Values estimated by a neural network for known or invented materials (not first-principles results).

ML-r²SCAN predicts that Rb2As2OF10 in P2/c has an estimated band gap of 5.1 eV.

ML-r²SCAN+rVV10 gives Sr2AgAs in Amm2, No. 38 an estimated band gap of 0.0 eV.

ML-r²SCAN predicts that Na2Zr5S7 in C2/m, No. 12 has an estimated band gap of 0.0 eV.

ML-r²SCAN+U gives Cr2TiO7 in C2 an estimated band gap of 0.3 eV.

ML-r²SCAN predicts that Rb2PdO2 in C2/m, No. 12 has an estimated band gap of 1.5 eV.

ML-B3LYP predicts that Pt2As in Fm-3m, No. 225 has an estimated band gap of 0.0 eV.

ML-r²SCAN+rVV10 predicts that GSAG (Gd3Sc2Al3O12) has an estimated band gap of 4.5 eV.

ML-r²SCAN predicts that Ni2RhZn3 in R-3m, No. 166 has an estimated band gap of 0.0 eV.

ML-r²SCAN gives K6Pu2ThTe2SeS6 in P-1 an estimated band gap of 0.4 eV.

ML-r²SCAN predicts that Cu2GeSeS2 in P-62m has an estimated band gap of 0.1 eV.

ML-r²SCAN+U predicts that Cu3B7O13I in F-43c, No. 219 has an estimated band gap of 1.3 eV.

ML-r²SCAN predicts that Ta2WC in C2/m, No. 12 has an estimated band gap of 0.0 eV.